Estimates from a network trained on simulations for materials that may not exist:

Calculations on As2SiZn in I-42d with ML-r2SCAN yield a mean linear thermal expansion at 300 K of 6.5 ppm/K.

With ML-r2SCAN+rVV10, we obtain for the interface between In(101) and Al-terminated Ta2AlC(0001) (remark: this method failed a lab check) a work of separation of 1.84 J/m².

With ML-r2SCAN, we obtain for a (110) slab of Ge2MgY2 in P4/mbm a work function of 3.38 eV.

With ML-r2SCAN, we obtain for a neutral O vacancy defect in LuMo6O72Y35 in P1 (O-rich regime) a defect formation energy of 3.94 eV.